Machine-learning estimates, not calculations

Q: What does ML-estimated r2SCAN+rVV10 give for Pd(111) on SrHfO3(001) (orthorhombic perovskite structure) (remark: this method failed a lab check: a work of adhesion's change between two substrates)?
A: The work of separation is 1.41 J/m².

Task: estimate the ML-estimated r2SCAN+rVV10 result for Al(001) on HfGeO4(112) (scheelite structure) (remark: this method failed a lab check: a work of adhesion's change between two substrates).
Answer: work of separation 1.95 J/m²

Task: estimate the ML-estimated r2SCAN+rVV10 result for a cubic SrZrO3(100)/cubic CoCr2O4(100) stack.
Answer: work of separation 2.18 J/m²

Q: What does ML-estimated r2SCAN+rVV10 give for a cubic SrTl(110)/rhombohedral CaSnO3(10-14) stack (remark: this method failed a lab check: work of separation)?
A: The work of separation is 1.34 J/m².

Task: estimate the ML-estimated r2SCAN+rVV10 result for a monoclinic CoGe(100)/hexagonal MoP(0001) stack.
Answer: work of separation 4.05 J/m²

Task: estimate the ML-estimated r2SCAN+rVV10 result for I4/mmm Pt2Si(112) on I4/mcm Ta2Si(211).
Answer: work of separation 3.74 J/m²

Task: estimate the ML-estimated r2SCAN+rVV10 result for Os(0001) on top of calcium hexaboride-type YB6(111) (remark: this method has passed no lab check, and failed one on pairs that react).
Answer: work of separation 3.5 J/m²

Task: estimate the ML-estimated r2SCAN+rVV10 result for a cubic TaIr3(111)/hexagonal CoSn(20-21) stack.
Answer: work of separation 3.83 J/m²

Task: estimate the ML-estimated r2SCAN+rVV10 result for Im-3m Fe(110) on I41/amd ThCl4(001) (remark: this method failed a lab check: work of separation).
Answer: work of separation 0.79 J/m²

Task: estimate the ML-estimated r2SCAN+rVV10 result for I41/amd TiO2(101) on Cmc21 Y3GaO6(110).
Answer: work of separation 1.31 J/m²

Q: What does ML-estimated r2SCAN+rVV10 give for P-6m2 LiPd(10-10) on P6/mmm YbSi2(11-20)?
A: The work of separation is 2.77 J/m².

Task: estimate the ML-estimated r2SCAN+rVV10 result for Re(0001) on Mo-ended Mo3Si(001) (A15 structure) (remark: this method has passed no lab check, and failed one on pairs that react).
Answer: work of separation 4.51 J/m²

Task: estimate the ML-estimated r2SCAN+rVV10 result for a cubic Co2MnSi(211)/cubic SrTiO3(100) stack (remark: this method failed a lab check: work of separation).
Answer: work of separation 1.69 J/m²

Task: estimate the ML-estimated r2SCAN+rVV10 result for a tetragonal In(101)/TiSi2(001) [Cmcm] stack.
Answer: work of separation 1.39 J/m²

Task: estimate the ML-estimated r2SCAN+rVV10 result for a cubic Nb3Te(110)/hexagonal Ti(0001) stack.
Answer: work of separation 4.57 J/m²

Q: What does ML-estimated r2SCAN+rVV10 give for a rhombohedral Ti2O3(0001)/rhombohedral CdCl2(0001) stack (remark: this method failed a lab check: work of separation)?
A: The work of separation is 0.73 J/m².